ML-r2SCAN+rVV10 predicts that I4mm Pb2ZrTiO6(110) [perovskite (100)] on Fm-3m GeTe(110) (remark: this method failed a lab check) has a W$_{sep}$ of 0.59 J/m^2.

ML-r²SCAN predicts that Rh6HfMg (C2/m) has an ω$_{p}$ of 3.74 eV.

ML-r2SCAN+rVV10 gives Ga$_{48.5}$O$_{9.3}$N$_{42.3}$ glass (remark: a learned potential made the glass) a tensile modulus of 140 GPa.

ML-r2SCAN and r2SCAN+rVV10 predicts that Bi$_{2}$SnS$_{4}$ (#4) has a static dielectric constant κ of 67.

ML-r²SCAN predicts that BaCdO$_{2}$ (#123) has an average lattice thermal conductivity κ$_{L}$ at 300 K without isotope scattering (Boltzmann transport equation, r2SCAN) of 3.02 W/m·K.

ML-r²SCAN gives a Mn$_{3}$Cr$_{9}$Ge$_{4}$(100) slab (#6) a r²SCAN adsorption energy of H$_{2}$O of -0.81 eV.

ML-HSE06 gives the (211) surface of Nd2NbO5 (I4/m) (from the bulk band edges) (remark: 4f levels left out) an E$_{vac}$ − E$_{VBM}$ of 5.87 eV.

ML-r2SCAN+rVV10 with HSE06 band edges gives Cu(001) on La2SiO5(100) (X1 oxyorthosilicate structure) an n-type Schottky barrier height of 2.60 eV.

ML-r²SCAN gives Sr$_{2}$Cu$_{2}$MgO$_{2}$Se$_{2}$ (#139) (remark: without LO-TO splitting) a highest phonon wavenumber at q = 0 (without LO–TO splitting) of 512 1/cm.

ML-r2SCAN+rVV10 predicts that the osmium (0001)/1L-α-In$_{2}$Se$_{3}$ (tetrahedral indium down) junction has an unrelaxed work of adhesion of 2.60 J/m^2.

ML-r²SCAN predicts that silver tellurite (Ag$_{2}$TeO$_{3}$) (#9) has an average electron effective mass of 1.16 m_e.

ML-r2SCAN+rVV10 with HSE06 band edges gives dicobalt silicide (100) [Pnma] on thorium disulfide (100) [Pnma] (remark: this method failed a lab check) an n-type Schottky barrier height of 0.04 eV.

ML-r²SCAN gives Au dissolved in Ti at 600 K a Gibbs energy of GB segregation of -0.34 eV.

ML-r2SCAN+rVV10 gives antimony telluride (0001) [R$\bar{3}$m] on a zirconium dihydride (101) [I4/mmm] substrate (remark: this method failed a lab check) a W$_{sep}$ of 0.82 J/m^2.

ML-r²SCAN predicts that Sc at infinite dilution in tin (Sn) (#141) has an enthalpy of solution from the pure element of -0.62 eV.

ML-r2SCAN+rVV10 predicts that SnGe$_{4}$C (#88) has a bulk elastic modulus of 82 GPa.

ML-r²SCAN predicts that Y$_{2}$Pd$_{4}$Ga$_{3}$ (#64) has a modulus of elasticity in shear of 34.4 GPa.

ML-HSE06 gives Ba(NH$_{3}$)$_{2}$Br$_{2}$ (#12) an estimated energy gap of 5.54 eV.

ML-r²SCAN predicts that the AuSn/germanium (110) interface has an areal energy density of the interface of 0.63 J/m^2.

ML-r2SCAN with HSE06 band edges gives S$_\text{Be}$ in Mg$_{2}$BeS$_{3}$ (#9) (remark: further charges may be stable) a (-/0) acceptor level above the valence band of 2.38 eV.

ML-r²SCAN gives BaGdAgO$_{3}$ (#11) (absolute temperature 300 K) a lattice thermal conductivity κ$_{l}$ in the absence of isotopic disorder of 2.90 W/m·K.

ML-r2SCAN+U+rVV10 predicts that AlIrO$_{5}$ (#157) has an enthalpy of formation of -1.35 eV per atom.

ML-r2SCAN+rVV10 gives amorphous Ta64Ga15Zr11Al10 oxide (remark: a learned potential made the glass) a mass per unit volume of 6.76 g/cm³.

ML-r2SCAN+U, with HSE06's ε∞ gives NiCr$_{2}$Si$_{2}$O$_{8}$ (#14) a static dielectric constant κ of 7.4.

ML-r²SCAN gives a Pr$_{2}$Pd$_{2}$Rh(100) slab (#127) a WF of 3.41 eV.

ML-r2SCAN+rVV10 predicts that Cs$_{8}$MnVCl$_{6}$ (#65) has an estimated energy gap of 0.17 eV.

ML-r²SCAN gives Eu$_{3}$TaGa$_{6}$B$_{4}$W$_{3}$ (#11) an enthalpy of formation of -0.40 eV per atom.

ML-r²SCAN gives Li$_{2}$YScCO$_{2}$ (#160) a high-frequency dielectric constant of 8.1.

ML-r2SCAN+rVV10 predicts that a bismuth (0001) coating on layered boron nitride-structured boron nitride (0001) (remark: this method failed a lab check) has a W$_{sep}$ of 0.28 J/m^2.

ML-r²SCAN predicts that Ca$_{4}$La$_{4}$CuPd (#141) has a modulus of elasticity in shear of 14.6 GPa.

ML-HSE06 + SOC predicts that the ZnCdTe (6.25% Zn)–CdMgTe (25% Cd) heterointerface, (001) orientation, at the in-plane lattice constant of CdTe (remark: this method failed a lab check) has a VBO (Zn$_{0.0625}$Cd$_{0.9375}$Te − Cd$_{0.25}$Mg$_{0.75}$Te) of 0.49 eV.

ML-r2SCAN+rVV10 predicts that a RbPa$_{3}$VBr$_{18}$(110) slab (#60) has a specific surface energy of 0.16 J/m^2.